# Learned estimates of DFT results for materials that may not exist (not calculations)

Na2RaSnS4(102) slab in No. 121, from the bulk band edges | ML-HSE06 | ionization potential 5.61 eV
Sr4CuO5(013) slab in No. 59, from the bulk band edges | ML-r²SCAN | ionization potential 3.23 eV